{"formula": "amorphous Sb68Mg32 oxide", "xc": "ML-r²SCAN", "remark": "a learned potential made the glass", "E_form [eV/atom]": -2.14}